These calculated values have been blurred a little, so none is exact

Q: What does approximate hybrid DFT (HSE06) give for the Ga-Ca pair (GaZr–CaZr) in monoclinic zirconium dioxide (P2<sub>1</sub>/c) (remark: the host may rearrange around Ca_Zr–Ga_Zr(0); the host may rearrange around Ca_Zr(0))?
A: The association energy ((Ca<sub>Zr</sub>-Ga<sub>Zr</sub>)[0] formed from Ca<sub>Zr</sub>[0] + Ga<sub>Zr</sub>[0], > 0 is attractive) is 0.7 eV.

Task: estimate the approximate hybrid DFT (HSE06) result for the Te-Ga pair (TeAs–GaAs) in cubic gallium arsenide.
Answer: association energy (neutral pair from neutral constituents, > 0 is attractive) 1.12 eV

Task: estimate the approximate hybrid DFT (HSE06) result for the Zn-Y pair (ZnAl–YAl) in corundum (aluminum oxide).
Answer: association energy (Fermi energy at the conduction band edge, > 0 is attractive) 0.44 eV

Q: What does approximate hybrid DFT (HSE06) give for a substitutional Au dopant (AuSi) in c-silicon (remark: at or just beyond a band edge in HSE06)?
A: The charge-state transition level (+2/+1) referenced to the VBM is -0.05 eV.

Q: What does approximate hybrid DFT (HSE06) give for Y on Hf's site next to a vacancy of O in monoclinic HfO2 (P21/c)?
A: The charge-state transition level (−1/−2) referenced to the VBM is 6.01 eV.

Task: estimate the approximate hybrid DFT (HSE06) result for Hf on Si's site next to Si on N's site in β-Si3N4 (P63/m) (remark: Hf_Si–Si_N(+4) may not be converged; Hf_Si–Si_N(+3) may not be converged).
Answer: charge-state transition level (+4/+3) referenced to the VBM 0.57 eV

Task: estimate the approximate hybrid DFT (HSE06) result for the Li-Li pair (Li<sub>i</sub>–Li<sub>Ga</sub>) in wurtzite gallium nitride (P6<sub>3</sub>mc).
Answer: charge-state transition level (0/−1) referenced to the VBM 0.53 eV

Task: estimate the approximate hybrid DFT (HSE06) result for Ta on Hf's site next to Y on Hf's site in HfZrO4 (Pc) (an ordered alloy).
Answer: association energy ((Ta<sub>Hf</sub>-Y<sub>Hf</sub>)[−1] formed from Ta<sub>Hf</sub>[0] + Y<sub>Hf</sub>[−1], > 0 is attractive) -0.17 eV

Task: estimate the approximate hybrid DFT (HSE06) result for the N-Cl pair (NS–ClS) in 2H-tungsten disulfide (P6<sub>3</sub>/mmc) (remark: at or just beyond a band edge in HSE06).
Answer: charge-state transition level (0/−1) under the CBM 0.24 eV

Task: estimate the approximate hybrid DFT (HSE06) result for the P-B pair (PC–BC) in 4H-silicon carbide (P6<sub>3</sub>mc).
Answer: association energy ((B<sub>C</sub>-P<sub>C</sub>)[0] formed from B<sub>C</sub>[−1] + P<sub>C</sub>[+1], > 0 is attractive) 1.09 eV

Q: What does approximate hybrid DFT (HSE06) give for the Sr-Hf pair (SrLa–HfAl) in rhombohedral LAO?
A: The association energy ((Hf<sub>Al</sub>-Sr<sub>La</sub>)[+2] formed from Hf<sub>Al</sub>[+1] + Sr<sub>La</sub>[+1], > 0 is attractive) is -0.21 eV.

Q: What does approximate hybrid DFT (HSE06) give for the F-F pair (F<sub>i</sub>–F<sub>i</sub>) in bixbyite indium(III) oxide (Ia-3) (remark: F_i–F_i(0) can rearrange into a lower defect; F_i–F_i can rearrange into a lower defect)?
A: The charge-state transition level (0/−1) under the CBM is 1.61 eV.

Q: What does approximate hybrid DFT (HSE06) give for the Sc-Ga pair (ScMg–GaMg) in periclase (magnesium oxide)?
A: The association energy ((Ga<sub>Mg</sub>-Sc<sub>Mg</sub>)[0] formed from Ga<sub>Mg</sub>[−1] + Sc<sub>Mg</sub>[+1], > 0 is attractive) is 0.51 eV.

Q: What does approximate hybrid DFT (HSE06) give for the F-B pair (F<sub>i</sub>–B<sub>Ge</sub>) in zinc-blende Si<sub>0.5</sub>Ge<sub>0.5</sub> (compositionally ordered alloy) (remark: B_Ge–F_i(0) can rearrange into a lower defect; B_Ge–F_i can rearrange into a lower defect; F_i(+1) can rearrange into a lower defect; F_i can rearrange into a lower defect)?
A: The association energy ((B<sub>Ge</sub>-F<sub>i</sub>)[0] formed from B<sub>Ge</sub>[−1] + F<sub>i</sub>[+1], > 0 is attractive) is 1.1 eV.

Task: estimate the approximate hybrid DFT (HSE06) result for the H-Zr pair (H<sub>i</sub>–Zr<sub>Al</sub>) in wurtzite aluminum nitride (P6<sub>3</sub>mc).
Answer: association energy ((Zr<sub>Al</sub>-H<sub>i</sub>)[0] formed from Zr<sub>Al</sub>[+1] + H<sub>i</sub>[−1], > 0 is attractive) 1.57 eV

Q: What does approximate hybrid DFT (HSE06) give for the Cl-Cl pair (ClTe–ClTe) in zinc-blende cadmium telluride (F-43m) (remark: the host may rearrange around Cl_Te–Cl_Te(0))?
A: The charge-state transition level (+2/0) referenced to the VBM is 1.2 eV.